Q: What does an ML model of a dielectric-dependent hybrid + spin-orbit coupling give for the SrₓCa₁₋ₓZrO₃ (x = 0.5)/LaScO₃ heterojunction, strained to LaAlO₃ (001) (remark: this method failed a lab check)?
A: The valence band offset ΔEv (positive if lower in the second layer) is -0.56 eV.

Task: estimate the ML-DFT (r2SCAN) result for the (001) facet of BaCaO₂(O₂) (space group P-1) (from the bulk band edges).
Answer: IP 4.06 eV

Task: estimate the ML-HSE06 + spin-orbit coupling result for the CdₓMg₁₋ₓS (x = 0.1875)/Si₁₋ₓSnₓ (x = 0.03125) heterojunction, strained to GaAs (110) (remark: this method failed a lab check).
Answer: valence band offset ΔEv (positive if lower in the second layer) -2.19 eV

Task: estimate the ML-DFT (r2SCAN) result for amorphous HfO₂ with a Ta₃Rh metal gate (remark: a learned potential made the glass).
Answer: unrelaxed interfacial separation energy per unit area 3.20 J m-2

Q: What does ML-DFT (r2SCAN) give for amorphous Al₂O₃ with a crystalline RuV metal gate (remark: a learned potential made the glass; this method failed a lab check)?
A: The effective metal work function is 4.37 eV.

Task: estimate the ML-hybrid DFT (HSE06) result for V₃O₇ (space group Pmmn).
Answer: ε∞ 4.65

Task: estimate the ML-r2SCAN+rVV10 with HSE06 band edges result for monolayer α-In2Se3 (tetrahedral In down) on PdBi2 (remark: this method failed a lab check).
Answer: Schottky barrier to the conduction band 0.13 eV

Task: estimate the ML-r2SCAN+rVV10 with HSE06 band edges result for Cu₂HgSiTe₄(110) on top of Ta₃N₅(001).
Answer: valence band offset ΔEv (positive if lower in the substrate) 1.02 eV

Task: estimate the ML-r2SCAN+rVV10 result for C₁₃H₉BrAs₂ (space group I4₁).
Answer: average electron effective mass 3.2 m_0

Q: What does ML-r2SCAN+rVV10 give for Mn₃Zn₂ (space group C2/m)?
A: The shear modulus is 50 GPa.

Task: estimate the ML-r2SCAN+rVV10 with HSE06 band edges result for Mgᵢ in InAlP₂ (space group Pna2₁) (defect formation energy minimized over growth conditions) (remark: further charges may be stable).
Answer: defect formation energy at mid-gap 2.14 eV

Q: What does ML-hybrid DFT (HSE06) give for the (230) facet of Mg₂GaPN₄ (space group Pmn2₁) (from the bulk band edges)?
A: The IP is 5.24 eV.

Task: estimate the ML-DFT (r2SCAN) result for Nb₆Au₇ (space group R-3m).
Answer: shear modulus 68 GPa

Task: estimate the ML-DFT (r2SCAN) result for Ag and Rh on each other's sites in AgRhO₃ (space group Cmcm) (charge: 0).
Answer: formation energy of a close antisite pair 2.33 eV

Q: What does ML-hybrid DFT (HSE06) give for O vacancy in Ca3CO (space group Pnma) (remark: further charges may be stable)?
A: The E(0/+) - E_VBM is 0.68 eV.

Task: estimate the ML-hybrid DFT (HSE06) result for the (100) surface of CoTiTaO6 (space group P42nm) (from the bulk band edges).
Answer: IP 8.93 eV